A fitted model's guesses for possibly hypothetical materials

| Crystal | Space group | Case | Functional | Remark | Result |
|---|---|---|---|---|---|
| amorphous Si63Zn22K15 oxide | - | - | ML-r²SCAN+rVV10 | a learned potential made the glass | Young's modulus E 49.0 GPa |
| Y$_2$Mn$_2$Te$_5$ | P$\bar{4}$m2 | neutral Te vacancy (V$_{\mathrm{Te}}$), tellurium-rich environment | ML-r²SCAN+rVV10 | - | E$_{form}$ 2.73 eV |
| cesium sodium cerium fluoride (CsNaCeF6) | P-31c | - | ML-r2SCAN | - | CBM effective mass 48 m_e |
| B$_3$CuO$_2$S$_3$ | Pnma | neutral Cu vacancy (V$_{\mathrm{Cu}}$), copper-rich environment | ML-r2SCAN | - | E$_{form}$ 0.64 eV |
| Ca2PdIn8 | P4/mmm | - | ML-OFR2 | - | ΔH$_f$ -0.42 eV/atom |
| PbP$_2$O$_4$ | Ama2 | - | ML-r2SCAN | - | shear modulus G 21.6 GPa |
| junction between LaInO$_3$ and CaZrO$_3$, strained to La$_{0.5}$Bi$_{0.5}$InO$_3$ (001) | - | - | an ML model of a dielectric-dependent hybrid + SOC | this method failed a lab check | band offset VBM(first layer) − VBM(second layer) 0.56 eV |
| Au$_6$FePd$_2$ | P2$_1$/c | - | ML-r2SCAN | - | ΔH$_f$ -0.03 eV/atom |
| MgZn4Bi | F-43m | (110) surface | ML-r2SCAN | - | WF 4.06 eV |
| Ag/4H-SiC (0001) metal-semiconductor junction | - | - | ML-r²SCAN with HSE06 band edges | this method failed a lab check | n-type SBH 1.54 eV |
| La$_4$Ti$_5$Ge$_4$O$_{22}$ | C2/m | (010) slab, from the bulk band edges | ML-r²SCAN+U | - | E$_{vac}$ − E$_{VBM}$ 4.70 eV |
| Pt$_3$Sn (111) contact to ML h-BN | - | - | ML-r²SCAN+rVV10 | - | work of adhesion W$_{adh}$ for rigid separation 0.42 J/m^2 |
| ZrSiTe contact to ML WS$_2$ | - | - | ML-r²SCAN+rVV10 | - | work of adhesion W$_{adh}$ for rigid separation 0.28 J/m^2 |
| Ta$_2$Ni$_3$S$_8$ | Pbam | - | ML-HSE06 | - | predicted VBM–CBM gap 1.10 eV |
| SrLaEuNbO$_6$ | P$\bar{1}$ | - | ML-r2SCAN | - | CBM effective mass 1.33 m_e |
| K (110)/PtCoO$_2$ (01$\bar{1}$2) | - | - | ML-r²SCAN+rVV10 | this method failed a lab check | reversible work per unit area to separate the interface into two free surfaces 1.54 J/m^2 |
| cubic CaF$_2$ (110) with an orthorhombic BaB$_2$Se$_6$ (001) overlayer | - | - | ML-r²SCAN+rVV10 | this method failed a lab check | work per unit area to separate the interface into two free surfaces 0.27 J/m^2 |
| CsLiSO$_4$ (cesium lithium sulfate) | P2$_1$/c | (010) slab, from the bulk band edges | ML-HSE06 | - | E$_{vac}$ − E$_{VBM}$ 7.60 eV |
| CsNaCdO$_3$ | C2/c | - | ML-r²SCAN+U | - | m$_h$* 4.7 m_e |
| Zn$_5$In$_2$S$_8$ | I$\bar{4}$m2 | 300 K | ML-r2SCAN | - | isotope-pure lattice thermal conductivity (LTC) 9.9 W/(m K) |
| CeTiCo$_3$B$_8$ | Pmc2$_1$ | (010) slab | ML-r2SCAN | - | E$_{ads}$(F) from r2SCAN -2.01 eV |
| KEuCo$_4$As$_4$ | Cmmm | - | ML-r2SCAN | - | shear modulus G 33.9 GPa |
| Er$_2$La$_2$Sn$_2$C | R3m | - | ML-r2SCAN | - | shear modulus G 40.4 GPa |
| BaAl2Si2O8 | P4222 | - | ML-r2SCAN | - | predicted VBM–CBM gap 5.52 eV |
| Pd (001)/Zr-terminated ZrB$_2$ (0001) | - | - | ML-r²SCAN+rVV10 | this method failed a lab check | reversible work per unit area to separate the interface into two free surfaces 5.61 J/m^2 |
| β-AlGaO3/β-Al1.5Y0.25Ga0.25O3 on β-Al0.25Ga1.75O3(001) | - | - | an ML model of a dielectric-dependent hybrid + SOC | this method failed a lab check | band offset CBM(second layer) − CBM(first layer) 0.55 eV |
| SiAs$_4$S$_8$ | F$\bar{4}$3m | - | ML-r²SCAN+rVV10 | - | shear modulus G 13.4 GPa |
| tetragonal PdSe (100)/tetragonal NdSF (001) heterojunction | - | - | ML-r²SCAN+rVV10 with HSE06 band edges | 4f levels left out | band offset VBM(film) − VBM(substrate) 1.21 eV |
| cubic CdS (111)A/rhombohedral SmSI (0001) heterojunction | - | - | ML-r²SCAN+rVV10 with HSE06 band edges | 4f levels left out | band offset VBM(film) − VBM(substrate) 1.05 eV |
| NbPd$_3$ | P6$_3$/mmc | - | ML-r²SCAN, quasi-harmonic to first order | - | average linear CTE at 300 K (r2SCAN) 9.9 10⁻⁶/K |
| Ba3La4Sn2O13 | R32 | - | ML-HSE06 | - | high-frequency relative permittivity 3.88 |
| Sr8Be3ZnAs8 | P-1 | - | ML-r²SCAN+rVV10 | - | m$_h$* 0.59 m_e |